Approximate values: calculated results with some random noise added.

Here the lowest energy found relative to the nearest-neighbour configuration for defects 4.37 Å apart in charge state +1 for the complex formed by silicon substituting for aluminum and boron substituting for aluminum (Si(Al)–B(Al)) in wurtzite AlN (P6_3mc) is given by approximate r2SCAN as about -0.28 eV.
According to approximate r2SCAN, the lowest energy found relative to the nearest-neighbour configuration for defects 4.3 Å apart in charge state +1 for the complex formed by tungsten substituting for indium and carbon substituting for oxygen (W(In)–C(O)) in c-In2O3 (remark: a level of C_O–W_In may be missing) equals about 1.86 eV.
The value we adopt for the approximate r2SCAN lowest energy found relative to the nearest-neighbour configuration for defects 3.56 Å apart in charge state 0 of Ge on C's site next to Ge on C's site in C (Fd-3m) is about -2.79 eV.
In this work, the lowest energy found relative to the nearest-neighbour configuration for defects 4.36 Å apart in charge state -3 for the complex formed by nitrogen substituting for oxygen and magnesium substituting for hafnium (N(O)–Mg(Hf)) in monoclinic HfO2 at the approximate r2SCAN level is about -0.5 eV.
With the approximate r2SCAN functional, the lowest energy found relative to the nearest-neighbour configuration for defects 5.36 Å apart in charge state +2 for the complex formed by fluorine substituting for oxygen and fluorine substituting for oxygen (F(O)–F(O)) in rhombohedral perovskite LaAlO3 works out to 0.0 eV.
System: the complex formed by sulfur substituting for nitrogen and carbon substituting for gallium (S(N)–C(Ga)) in wurtzite GaN; functional: approximate r2SCAN; lowest energy found relative to the nearest-neighbour configuration for defects 3.74 Å apart in charge state +2: 0.92 eV.
The lowest energy found relative to the nearest-neighbour configuration for defects 4.28 Å apart in charge state 0 for the complex formed by zinc substituting for indium and fluorine substituting for oxygen (Zn(In)–F(O)) in c-In2O3, according to approximate r2SCAN, is about 0.30 eV.
As for N on O's site next to Y on Hf's site in HfO2 (Pca21), the lowest energy found relative to the nearest-neighbour configuration for defects 4.47 Å apart in charge state -2 with approximate r2SCAN comes out at about -0.1 eV.
For the complex formed by lanthanum substituting for hafnium and fluorine substituting for oxygen (La(Hf)–F(O)) in zircon-type HfSiO4, approximate r2SCAN gives the lowest energy found relative to the nearest-neighbour configuration for defects 4.89 Å apart in charge state 0 as 0.39 eV.
For the complex formed by titanium substituting for molybdenum and oxygen substituting for sulfur (Ti(Mo)–O(S)) in 2H-MoS2, the lowest energy found relative to the nearest-neighbour configuration for defects 4.61 Å apart in charge state -2 at the approximate r2SCAN level of theory is 0.54 eV.
The table lists the approximate r2SCAN lowest energy found relative to the nearest-neighbour configuration for defects 4.63 Å apart in charge state -2 for the complex formed by titanium substituting for zirconium and carbon substituting for oxygen (Ti(Zr)–C(O)) in monoclinic ZrO2 as 0.3 eV.
